Crystal; Space group; System; Method; Migration barrier [eV]
AlBiO3; Pbcm; bismuth diffusion via vacancies, ion charge: 3, path: the easiest; ML-HSE06 on a learned potential's paths; 2.44
ordered InSb0.75P0.25; P-43m; In_i diffusion, ion charge: 3, path: the easiest; ML-r2SCAN+rVV10 on a learned potential's paths; 0.70
GaLu3P4; P-43m; Lu_i diffusion, ion charge: 3, path: the easiest; ML-r2SCAN+rVV10 on a learned potential's paths; 1.36
DyPd2Rh3; P6/mmm; Rh migration by the interstitial mechanism, path: the easiest; ML-r2SCAN on a learned potential's paths; 0.75
GaMo5OsSi; P4mm; Os_i diffusion, path: the easiest; ML-r2SCAN on a learned potential's paths; 0.63
ErRhSi; Pnma; Si_i diffusion, path: the easiest; ML-r2SCAN on a learned potential's paths; 1.04
Tl5MnCl8; Cmmm; Tl migration by the interstitial mechanism, charge: 2, path: the easiest; ML-HSE06 on a learned potential's paths; 0.31
TiAs12O20; I23; As migration by the vacancy mechanism, charge: 2, path: the easiest; ML-r2SCAN on a learned potential's paths; 0.98
Y2TeC2; P1; C migration by the interstitial mechanism, path: the easiest; ML-r2SCAN on a learned potential's paths; 0.82
Ra2YbNbO6; Fm-3m; Ra migration by the vacancy mechanism, charge: 2, path: the easiest; ML-HSE06 on a learned potential's paths; 3.62
V2O5; P21/m; O migration by the vacancy mechanism, charge: -2, path: the easiest; ML-HSE06 on a learned potential's paths; 0.88
Au6CdMn6; P6/mmm; manganese diffusion via vacancies, path: the easiest; ML-r2SCAN on a learned potential's paths; 0.83
MgTe3Zn2; P3; zinc diffusion via vacancies, ion charge: 2, path: the easiest; ML-r2SCAN on a learned potential's paths; 1.04
Ag2PuSe3; Cmc2_1; silver diffusion via vacancies, ion charge: 1, path: the easiest; ML-HSE06 on a learned potential's paths; 0.29
AgAs4S10SbV; P1; Ag_i diffusion, ion charge: 1, path: the easiest; ML-r2SCAN+rVV10 on a learned potential's paths; 0.38
GdSc3AlCr3O12; Pc; Gd migration by the vacancy mechanism, charge: 3, path: the easiest; ML-HSE06 on a learned potential's paths; 3.82